Estimates, from a fitted model

ML-estimated fundamental gap [electron volts]
Br6Cs2Sb2: 2.0
AgAlSeTe: 2.3
In0.61Ga0.39N: 1.6
K2HfGe2.9Pb0.1O9: 4.4
Cd0.95Mn0.05Cl2: 5.5
Si0.31Ge0.69: 1.0
Ge3Li2O9Sn: 4.8
Gd3.1Sc0.9O6: 5.6
N66Sr: 7.4
InSe8V4: 0.18
Ca3Ga2Se6: 2.4
CuGa2ISb3: 0.70
Ag2Cl6Sn: 3.4
PSb: 0.8
EuH0.05Al2.95B4O12: 3.3
TlAgS2: 1.3
Ti0.92Ge0.08O2: 3.3
Mg0.96Sn0.04O: 6.6
MnO6OsSm2: 0.58
CrNaO6Se2 (P6_3mc, #186): 3.0
As2BiKS7 (C2, #5): 1.8
Ge0.54Pb0.46Se: 0.80
HgK2Mn4S4: 2.0
SnH5SI2.5Br0.5N2: 2.0
CaZrO0.5S2.5 (Pnma, #62): 2.4
NNaOSi: 5.6
BiMoO6Yb: 3.0
Cs2RbGdCl6: 5.9
CaLiSb: 1.4
KLiO6Sb2: 4.0
Ni0.95Zn0.05O (Fm-3m, #225): 3.9
La(InO2)3: 3.2